## Fr2RbFeF6 (No. 225)
ML-r2SCAN+U and HSE06 results
ionic contribution to the dielectric constant: 6

## Cs2Ca3Sc3Cu6Hg2 (No. 6)
ML-GGA-PBEsol results
total DOS at the Fermi energy: 0.7 per eV per atom

## Mg4Sn4O11 (No. 1)
ML-r²SCAN results
elastic constant C12: 88 GPa

## Hf2Zr2In3Cu (No. 123)
ML-r²SCAN results
resistivity scaling figure of merit ρλ for the best axis: 13 ×10⁻¹⁶ Ω m²

## nickel pyrophosphate (Ni2P2O7) (No. 119), (100) surface plane, from the bulk band edges
ML-HSE results
EA: 4.2 eV

## BaPmPdZn2 (Imm2)
ML-r²SCAN results
ratio of absorption cross-section to particle volume for a small sphere suspended in water at wavelengths of 400 to 700 nm: 27 μm²/μm³

## Rb3VSe4 (No. 62)
ML-r2SCAN+rVV10 results
E(VB) − E(VB−1): 0.00 eV

## RaCu3V2O8Cl2 (No. 72)
ML-r2SCAN+U results
maximum local spin magnetic moment μ_spin within a sphere: 0.7 μ_B